Estimated by a model fitted to DFT

Q: What does surrogate r2SCAN+rVV10 give for trigonal ditantalum nitride (0001)/tetragonal TiGa$_3$ (001)?
A: The ideal work of separation (W$_{sep}$) is 4.65 J/m2.